Machine-learning estimates for known or invented materials (not first-principles results):

According to ML-r²SCAN+rVV10, amorphous Hf45La28Zr16Nb11 oxide (remark: a learned potential made the glass) has a modulus of elasticity in tension of 114 GPa.
At the ML-r²SCAN+rVV10 level, a-Si–P–Te–Se (23 at.% Si, 4 at.% P, 40 at.% Te and 33 at.% Se) (remark: a learned potential made the glass) shows a modulus of elasticity in tension of 14.1 GPa.